Rough figures, taken from calculations and perturbed at random.

In the case of the hydrogen interstitial at the interface between In0.5Ga0.5P and the GaAs(001) substrate (1.56×10¹⁴ per cm²), the segregation energy (from the interior of In0.5Ga0.5P) from approximate hybrid DFT (HSE06) is 0.09 eV.
When the Mn_Ga-Ca_Ga complex in wurtzite GaN (P63mc) is treated with approximate hybrid DFT (HSE06), the binding energy (positive if they attract) (between neutral defects) is about 1.52 eV.
Turning to tin replacing silicon at site 3 (surrounded by 4 Ti and 2 Si) in atomic plane 1 of sample 7 of an amorphous Ti0.50Si0.50 contact on silicon, the approximate r²SCAN (VASP, unrelaxed, k points: 4, spin orbit: False) segregation energy from the bulk amounts to about -0.05 eV.
Modelling Fm-3m Mg2Si(110) on Ia-3 Dy2O3(110) with approximate r²SCAN+rVV10, one finds that the work of separation is about 0.98 J/m².
The table lists the approximate DFT (r2SCAN) transition level above valence band (-2/-4) for the O_i-Mg_Si complex in beta-Si3N4 (remark: the host may rearrange around Mg_Si–O_i(-4); Mg_Si–O_i(-4) may not be converged; Mg_Si–O_i can rearrange into a lower defect) as 2.67 eV.
Approximate DFT (r2SCAN) binding energy (positive if they attract) (C_Si(0) + Ge_Si(0) → C_Si–Ge_Si(0)) for the Ge_Si-C_Si complex in β-Si3N4: 0.02 eV.
For P31c Si3N4(10-10) on P-4m2 CdZnTe2(100) [zincblende (110)], the valence offset (film less substrate) at the approximate r²SCAN+rVV10 with HSE06 band edges level of theory is -1.02 eV.
Based on approximate DFT (r2SCAN), the conduction band offset (Al0.25Ga0.75N less GaN) for the junction between the Al0.25Ga0.75N layer and the underlying (0001)-oriented GaN is estimated at about 0.29 eV.
Entry for Ag migration by the vacancy mechanism in Co (P63/mmc, hcp, on Co's site, paired with a vacancy of Co): approximate DFT (r2SCAN) top of the highest hop in which the guest moves = about 0.56 eV.
Approximate DFT (r2SCAN) predicts the upper bound on the migration barrier (within the (1 0 0) plane) for diffusion of Zr-site Al via Zr vacancies in monoclinic ZrO2 (P21/c, charge state -5) (remark: The guest and the vacancy have formal charges of one sign, so they may repel, and be kept together only by the definition) to be 2.6 eV.
The transition level above valence band (0/-1) for Nb_Zr in monoclinic ZrO2, according to approximate hybrid DFT (HSE06), is about 4.52 eV.
Q: What is the approximate hybrid DFT (HSE06) transition level above valence band (-4/-6) for the P_Si-P_Si complex in hafnon (HfSiO4) (remark: some electrons of P_Si–P_Si(-4) may be the host's own; P_Si–P_Si(-4) may not be converged; some electrons of P_Si–P_Si(-6) may be the host's own; P_Si–P_Si(-6) may not be converged; the host may rearrange around P_Si–P_Si(-6))? A: 6.8 eV.
